# Properties predicted by machine learning for materials that may not exist (not first-principles results)

ML-r²SCAN gives a-Si₂₂.₄Al₁₃.₁O₆₄.₅ (remark: a learned potential made the glass) an energy of formation per atom of -2.96 eV per atom.
ML-r²SCAN gives a-Ta₁₅.₂Si₁₄.₈La₆.₁O₃₈.₃N₂₅.₆ (remark: a learned potential made the glass) an energy of formation per atom of -2.26 eV per atom.
ML-r2SCAN+D3 gives amorphous germanium-selenium-sulfur (19 at.% Ge, 62 at.% Se and 19 at.% S) (remark: a learned potential made the glass) an energy of formation per atom of -0.09 eV per atom.
ML-r²SCAN gives amorphous Al56Mg24Si20 oxide (remark: a learned potential made the glass) an energy of formation per atom of -3.03 eV per atom.